Properties predicted by machine learning for possibly hypothetical materials (not calculations)

Calculations on Cl6 F20 Ho2 Na5 Sb3 [C2/c, no. 15] with ML-r2SCAN yield a formation energy per atom of -2.85 eV per atom. With ML-r2SCAN with HSE06 band edges, we obtain for phosphorus substituting for sulfur in Ge1 Pb1 S8 Sn6 [Cm, no. 8] (remark: further charges may be stable) a (0/−1) CTL above the VBM of 0.00 eV. Calculations on Bi2 Co1 Cu1 O6 [C2/m, no. 12] with ML-r2SCAN+U and HSE06 yield an εs of 31.5. Calculations on the (131) surface of Ba1 Mg1 Si3 [Cmcm, no. 63] with ML-r2SCAN yield a WF of 3.47 eV. Calculations on the (100) surface of Ag1 Co4 Ga1 Se8 [F-43m, no. 216] with ML-r2SCAN yield a valence band maximum below the vacuum level of 5.17 eV. Calculations on Nb0.9In0.1O2.4 in contact with WSe2 monolayer with ML-r2SCAN with hybrid band edges (remark: a learned potential made the glass; this method failed a lab check) yield a CBO (Nb0.9In0.1O2.4 relative to WSe2) of -0.44 eV. With ML-PBEsol + SOC, we obtain for Te4 V1 W1 [Pmn2_1, no. 31] an intrinsic resistivity at 300 K of 104 μΩ cm. Calculations on amorphous Ta48Ni34Nb9Si9 oxide with ML-r2SCAN+rVV10 (remark: a learned potential made the glass) yield an E_form of -2.73 eV per atom.